MnCrGa4Rh2 (space group P3121)
functional: ML-r²SCAN
modulus of elasticity in shear: 55 GPa

melt-quenched amorphous BSiOxNy (B:Si = 63:37, O:N = 58:42)
functional: ML-r2SCAN+rVV10
remark: a learned potential made the glass
formation energy relative to the pure elements: -1.9 eV per atom

Ti2VIn (space group No. 225)
functional: ML-r²SCAN
estimated band gap Eg: 0.0 eV

Mg3Al2N4 (space group No. 15), (101)-oriented surface, from the bulk band edges
functional: ML-r²SCAN
ionisation energy: 4.0 eV

SmPtGa (space group P63/mmc), (10-14) surface
functional: ML-RPBE
RPBE-calculated nitrogen adsorption energy ΔE_N*: -0.5 eV

CsHgSb (space group Pbca), (001) surface
functional: ML-r²SCAN
ionisation energy: 2.4 eV

amorphous SiO2–HfO2 dielectric stack incorporating a layer of Be–Y–O with cation fractions of 75% Be and 25% Y
functional: ML-r²SCAN
remark: a learned potential made the glass; this method failed a lab check; the HfO2 is largely crystalline
threshold-voltage change (ΔVTH): -0.07 V

ordered ZnSnSb0.5P1.5 (space group No. 5), Sn_Zn
functional: ML-r2SCAN with HSE06 band edges
remark: further charges may be stable
(0/+1) CTL above the VBM: 1.0 eV